Machine-learning estimates for possibly hypothetical materials:

Within ML-DFT (r2SCAN), ZrRuF₈ (space group Fdd2) is found to have a bulk modulus of 49.0 GPa.
Within ML-DFT (r2SCAN), amorphous Ta₂O₅-Sc₂O₃-SiO₂-La₂O₃ (19.8 mol% SiO₂, 16.2 mol% Sc₂O₃ and 2.7 mol% La₂O₃, balance Ta₂O₅) (remark: a learned potential made the glass) is found to have an E_form of -3.04 eV per atom.
Within ML-DFT (r2SCAN), YbIr₂S₄ (space group Pnma) is found to have a ΔEf of -1.00 eV per atom.
a palladium (100)/Ba₂PdF₆ (100) Schottky contact was studied in ML-r2SCAN+rVV10 with HSE06 band edges (remark: this method failed a lab check), where its Ec − EF at the interface equals 1.25 eV.
The (310) surface of Fe2RhPd (space group P4/mmm) was studied in an ML model of the study of adsorption in HSE06+D4 (starting from r2SCAN's structures), where its HSE06-D4 adsorption energy of H₂O equals -0.60 eV.
Mg₂Mn₂Fe₂AsO₁₁ (space group P2₁/m) was studied in ML-r2SCAN+U, where its ΔEf equals -2.01 eV per atom.
Within ML-DFT (r2SCAN), a single Ru ↔ Nb site swap in RuNbO₄ (space group P4̄2₁m) (charge: 0) is found to have an E_f (close antisite pair) of -0.21 eV.
amorphous Te₆₆As₂₂S₈Si₄ was studied in ML-r2SCAN+rVV10 (remark: a learned potential made the glass), where its gravimetric density equals 5.18 g cm⁻³.
Within ML-r2SCAN+rVV10, Ca₃TeS₂ (space group P3̄m1) (for T = 300 K) is found to have a κL (isotopically pure) of 6.2 W/(m·K).
CsZr₂AsTe₃ (space group P2₁/m) was studied in ML-r2SCAN+rVV10, where its modulus of elasticity in shear equals 15.9 GPa.
Within ML-hybrid DFT (HSE06), Li₆UZr₂N₆ (space group P3̄1m) is found to have an estimated band gap of 0.40 eV.
Within ML-DFT (r2SCAN), an YRh₅/InAlAs₂ (110) Schottky contact is found to have an interface energy of -0.70 J/m².